Machine-learning estimates, not calculations

According to estimated DFT (r2SCAN), Mo diffusing interstitially in garnet Y3Al5O12 [Ia-3d] (neutral charge state) has a migration barrier of 0.95 eV.